Within ML-r2SCAN meta-GGA, Rh alloyed with Ni (T = 500 K) is found to have a free energy of segregation to grain boundaries of -0.20 eV.
Within ML-DFT (PBEsol), the (110) surface of BaSr8MgZn14 (C2/c) is found to have a surface energy of 0.62 J/m2.
The (30-31) surface plane of LaPd3Be2 (P6/mmm) was studied in ML-r2SCAN meta-GGA, where its work function equals 3.56 eV.
non-crystalline SiO2-SrO (molar ratio 79:21) was studied in ML-r2SCAN meta-GGA (remark: a learned potential made the glass), where its estimated gap with tail states equals 4.34 eV.
Within ML-r²SCAN+rVV10, non-crystalline SnO2-In2O3-Ga2O3-HfO2 (molar ratio 82.3:9.7:4.6:3.4) (remark: a learned potential made the glass) is found to have a density of 6.65 g/cm³.
HfSn3Pd4O16 (Fmmm) was studied in ML-r2SCAN meta-GGA, where its shear modulus equals 89 GPa.
Within ML-r2SCAN meta-GGA, a-Fe43Co29Hf14Ni14 (remark: a learned potential made the glass) is found to have a formation energy of -0.02 eV/atom.
LuGa(BO3)2 (R-3) was studied in ML-r2SCAN meta-GGA, where its static permittivity equals 11.4.
Within ML-r²SCAN+rVV10 with HSE06 band edges, substitutional B on the Si site in ordered MgSn0.5Si0.5As2 (I-4) (remark: further charges may be stable) is found to have a transition level above valence band (0/-1) of 0.12 eV.
Within ML-HSE06 hybrid DFT, ZrCu2Zn9 (P6/mmm) is found to have an estimated band gap of 0.00 eV.
the HgxMg1−xS (x = 0.625)–In0.375Al0.375Ga0.25P heterointerface, coherently strained to (001)-oriented In0.3125Ga0.6875As was studied in ML-HSE06 + SOC (remark: this method failed a lab check), where its electron barrier from the first layer into the second equals 0.92 eV.
CoAl(110)/SrMoO4(112) (scheelite structure) was studied in ML-r²SCAN+rVV10 with HSE06 band edges, where its electron barrier equals 0.90 eV.
Substitutional F on the O site in BiAlO3 (R3c) (defect formation energy minimized over growth conditions) was studied in ML-r²SCAN with HSE06 band edges (remark: further charges may be stable), where its formation energy with Fermi level in mid gap equals 0.17 eV.
Within ML-r²SCAN+rVV10, non-crystalline ZnO-GeO2-MgO (molar ratio 58:21:21) (remark: a learned potential made the glass) is found to have a formation energy of -1.89 eV/atom.
Within ML-r²SCAN+rVV10, R-3c AlF3(0001) on Fd-3m Ge(110) (remark: this method failed a lab check) is found to have a work of separation of 0.77 J/m².
Within ML-r²SCAN+rVV10, Cs2LiCl3 (Cmcm) is found to have a mean electron mass of 0.45 m_e.